Predictions of a model fitted to DFT (not calculations).

ML-r²SCAN run on In5TaZr6 in No. 65 finished: absorption of a small sphere in water (700 to 1350 nm) = 4.90 μm²/μm³
ML-r²SCAN run on Ti2NbVCO in C2/m finished: absorption of a small sphere in water (700 to 1350 nm) = 4.65 μm²/μm³